Properties predicted by machine learning for possibly hypothetical materials

Calculations on a dilute Fe solute in Ir (Fm-3m) with ML-DFT (r2SCAN) yield a solution energy relative to the elemental solute of -0.4 eV.